Surrogate-model predictions

crystal & theory & remark & work of separation [J/m²] \\
\hline
P-31m Ta2N(10-10) on Fm-3m NaF(100) & estimated r²SCAN+rVV10 & this method failed a lab check: work of separation & 0.67 \\
R-3m PdCoO2(0001) on I4/mmm HfH2(112) & estimated r²SCAN+rVV10 & - & 4.71 \\
hexagonal chromium aluminum carbide (0001) on tetragonal lanthanum oxyfluoride (101) & estimated r²SCAN+rVV10 & this method failed a lab check: work of separation & 1.08 \\
tantalum(110) in contact with lithium chloride (001) & estimated r²SCAN+rVV10 & this method failed a lab check: a work of adhesion's change between two substrates & 0.35 \\
antiperovskite Ti$_3$AlC(100) on face-centered cubic gold(100) & estimated r²SCAN+rVV10 & - & 3.88 \\
Fm-3m Cu(111) on P3121 Te(10-10) & estimated r²SCAN+rVV10 & this method failed a lab check: work of separation & 1.46 \\
tetragonal Nb$_3$B$_2$(110) on B2 SmRh(111) & estimated r²SCAN+rVV10 & - & 4.06 \\
Fm-3m Pt(100) on P-3m1 Co2AlSi2(0001) & estimated r²SCAN+rVV10 & - & 4.65 \\